Estimated by a model fitted to DFT

{"formula": "wurtzite GaN", "case": "Cl on N's site next to La on Ga's site", "xc": "ML-HSE06", "binding energy of the 0 complex [eV]": 0.28}
{"formula": "3C-SiC", "case": "In_Si with a neighbouring V_Si in charge state +1", "xc": "surrogate r2SCAN", "migration enthalpy [eV]": 6.82}
{"formula": "monoclinic HfO2", "case": "complex of Sc replacing a Hf atom and a Si_Hf substitution", "xc": "ML-predicted HSE06", "binding energy in the neutral charge state [eV]": 0.68}
{"formula": "α-Al2O3", "sg": "R-3c", "case": "C_O-Sc_Al pair", "xc": "ML-predicted HSE06", "binding energy (attraction positive) for C_O(0) + Sc_Al(0) → C_O–Sc_Al(0) [eV]": 0.22}
{"formula": "ZrO2", "case": "-6 state of Ca_Zr bound to a nearest-neighbour Zr vacancy, monoclinic", "xc": "ML-predicted HSE06", "migration enthalpy [eV]": 2.45}